ML estimates for possibly hypothetical materials (not simulated directly)

crystal & space group & case & theory & remark & result \\
\hline
TiIr3(100) on a cubic TaN(100) substrate & - & - & ML-r2SCAN+rVV10 & this method failed a lab check & work per unit area to separate the interface into two free surfaces 4.30 J/m^2 \\
orthorhombic CuPO3 (010) surface & No. 19 & from the bulk band edges & ML-r2SCAN meta-GGA & - & VBM depth below vacuum 6.31 eV \\
orthorhombic TlGdTi2O6 & No. 31 & - & ML-GW (G0W0@r2SCAN) & - & estimated energy band gap 3.07 eV \\
tetragonal Mg6Zn3RuS2O18 & No. 107 & - & ML-r2SCAN meta-GGA & - & estimated energy band gap 0.80 eV \\
LaAlO3/LaAl0.5Y0.5O3 on LSAT(001) & - & - & an ML model of a dielectric-dependent hybrid + SOC & this method failed a lab check & E_c(LaAl0.5Y0.5O3) - E_c(LaAlO3) 1.19 eV \\
single-layer ZrSe3/Cu(100) interface & - & - & ML-r2SCAN+rVV10 & - & rigid work of separation 1.57 J/m^2 \\
F in Al at 900 K & - & - & ML-r2SCAN meta-GGA & - & grain boundary segregation free energy -0.72 eV \\
monolayer GaS on Ir(111) & - & - & ML-r2SCAN+rVV10 & - & rigid work of separation 0.90 J/m^2 \\
monoclinic NaCaMgFeZr4O12 & No. 5 & - & ML-HSE06, on the structure from r2SCAN+U & - & ε_∞ 3.87 \\
amorphous Zr0.92La0.08O1.82N0.1 & - & - & ML-r2SCAN with HSE06's shift & a learned potential made the glass; this method failed a lab check & estimated E_Tauc 4.29 eV \\
monoclinic LaY3Te6 & No. 11 & lanthanum vacancy hopping, ion charge: 3, path: the easiest & ML-r2SCAN+rVV10 on a learned potential's paths & - & migration energy 1.52 eV \\
YZn on Ge(110) & - & - & ML-r2SCAN with HSE06 band edges & this method failed a lab check & n-type Schottky barrier height 0.52 eV \\
KCl(100) on a PdSe(001) substrate & - & - & ML-r2SCAN+rVV10 & this method failed a lab check & work per unit area to separate the interface into two free surfaces 0.43 J/m^2 \\
monoclinic SrV2As4O16 & No. 8 & - & ML-r2SCANh & - & static relative permittivity 15.0 \\
monoclinic BiLa3O3 & No. 12 & - & ML-HSE06 hybrid DFT & - & estimated energy band gap 1.03 eV \\
rhombohedral Zr3V3Cr6As4 & No. 155 & - & ML-r2SCAN meta-GGA & - & resistivity ρ at 300 K 77 μΩ·cm \\